Predictions of a model fitted to DFT for real and hypothetical materials.

[ML-DFT (r2SCAN)] monoclinic As8CrW3 in Cm: smallest intraband plasma frequency = 1.13 eV
[ML-DFT (r2SCAN)] rhombohedral Au5La6N in R-3c: smallest intraband plasma frequency = 2.10 eV
[ML-DFT (r2SCAN)] rhombohedral Au9Ge2La in R-3m: smallest intraband plasma frequency = 3.45 eV
[ML-DFT (r2SCAN)] orthorhombic Ba5Sn6Zn in Immm: smallest intraband plasma frequency = 1.16 eV
[ML-DFT (r2SCAN)] trigonal Al24Be3Ga7Mn5 in P-3: smallest intraband plasma frequency = 2.51 eV
[ML-DFT (r2SCAN)] Ti3CN2 in Immm: smallest intraband plasma frequency = 5.74 eV
[ML-DFT (r2SCAN)] Fe2Y in Cmcm: smallest intraband plasma frequency = 2.53 eV
[ML-DFT (r2SCAN)] tetragonal CuMg4Pt6Zn in P4/mmm: smallest intraband plasma frequency = 6.04 eV
[ML-DFT (r2SCAN)] triclinic Ir4TiV in P1: smallest intraband plasma frequency = 2.41 eV
[ML-DFT (r2SCAN)] orthorhombic Hf4NiRu3 in Pmmm: smallest intraband plasma frequency = 3.05 eV
[ML-DFT (r2SCAN)] tetragonal As3Pd4Sr2Zr in P-4m2: smallest intraband plasma frequency = 1.68 eV
[ML-DFT (r2SCAN)] trigonal NiPd2 in P-3m1: smallest intraband plasma frequency = 4.80 eV
[ML-DFT (r2SCAN)] orthorhombic AlGe2Sr6 in Immm: smallest intraband plasma frequency = 1.00 eV
[ML-DFT (r2SCAN)] rhombohedral Ga15Hf6P6Rh4Zr4 in R3m: smallest intraband plasma frequency = 1.47 eV
[ML-DFT (r2SCAN)] monoclinic ordered Sr1.5Ca3.5Ru2 in C2/m: smallest intraband plasma frequency = 1.57 eV
[ML-r²SCAN+U] monoclinic Fe5O21Sr9W in Cm: smallest intraband plasma frequency = 0.26 eV
[ML-r²SCAN+rVV10] monoclinic GaLa3N in C2/m: smallest intraband plasma frequency = 1.53 eV
[ML-DFT (r2SCAN)] GdNbGaBRhN in I-4m2: smallest intraband plasma frequency = 2.68 eV
[ML-DFT (r2SCAN)] orthorhombic MoPtTi4 in Cmce: smallest intraband plasma frequency = 2.68 eV
[ML-DFT (r2SCAN)] tetragonal HfN4Sc4 in I4/m: smallest intraband plasma frequency = 2.96 eV
[ML-DFT (r2SCAN)] orthorhombic CaMgZr in Pnma: smallest intraband plasma frequency = 1.59 eV
[ML-DFT (r2SCAN)] triclinic AgSn5Zr2 in P-1: smallest intraband plasma frequency = 2.99 eV
[ML-DFT (r2SCAN)] Mg2Mn3Sb in R-3m: smallest intraband plasma frequency = 2.17 eV
[ML-DFT (r2SCAN)] monoclinic MnPdY4 in C2/c: smallest intraband plasma frequency = 1.39 eV
[ML-DFT (r2SCAN)] tetragonal Ba5BiIn2 in I4/mcm: smallest intraband plasma frequency = 1.11 eV
[ML-r²SCAN+rVV10] Ho2Mg in Cmcm: smallest intraband plasma frequency = 2.24 eV
[ML-DFT (r2SCAN)] monoclinic ordered Ba0.25Sr1.75CaNi3Sb4 in Pm: smallest intraband plasma frequency = 1.37 eV
[ML-DFT (r2SCAN)] monoclinic P2PtS3Sc6 in C2/m: smallest intraband plasma frequency = 2.06 eV
[ML-DFT (r2SCAN)] tetragonal MoRu5Si4 in P4/mmm: smallest intraband plasma frequency = 3.64 eV
[ML-DFT (r2SCAN)] tetragonal Fe3Sc2Sn4Sr2Y4 in P-4m2: smallest intraband plasma frequency = 0.84 eV
[ML-DFT (r2SCAN)] monoclinic Al2Sr2Zr in C2/m: smallest intraband plasma frequency = 1.21 eV
[ML-DFT (r2SCAN)] orthorhombic Ba2GaPd2Sc in Ibam: smallest intraband plasma frequency = 1.47 eV